Predictions of a model fitted to DFT for real and hypothetical materials (not simulated directly)

At the ML-r2SCAN level, BePd on AlN(10-10) shows a γ_int of 1.88 J/m2. According to ML-r2SCAN, LaSc₆In₅P₂N₁₀(011) [P1̄] has a VBM depth below vacuum of 3.98 eV. According to ML-r2SCAN+U+rVV10, FeAs₃O₆ [Ia3̄] has a ΔEf of -1.29 eV atom⁻¹. At the ML-r2SCAN level, In₃Ta₂S₄(0001) [R3̄m] shows a surface energy γ of 0.25 J/m2. According to ML-r2SCAN+rVV10 with HSE06 band edges, Fm-3m CdF2(111) on F-43m ZnS(111)A, fit 2 has a ΔEv (film relative to the substrate) of -3.61 eV. According to ML-r2SCAN, SrZn₃Si [I4mm] has a bare plasma frequency ωpl of 5.29 eV. According to an ML model of a learned potential, a-As₃₂Ge₂₆Se₈Te₃₄ has a density ρ of 4.98 g/cm3. According to ML-r2SCAN with hybrid band edges, amorphous Ho0.6Al0.4O1.5 on 4H-SiC (remark: a learned potential made the glass; this method failed a lab check; 4f levels left out) has a ΔEc (insulator relative to the semiconductor) of 0.52 eV. At the ML-r2SCAN level, FeGa2Ge [Cmcm] shows a ρ(300 K) of 65 μΩ·cm. At the ML-r2SCAN+U and HSE06 level, BaMo₂(P₂O₇)₂ [C2/c] shows an ε∞ of 2.94. At the ML-r2SCAN+rVV10 level, a-Si₀.₆₃Y₀.₂P₀.₁₇O₁.₉₈₅ (remark: a learned potential made the glass) shows a Young's modulus E of 67 GPa. According to ML-r2SCAN+rVV10, Sn₂Hg₃Po₃Ge(001) [P4/nmm] has a surface energy γ of 0.29 J/m2.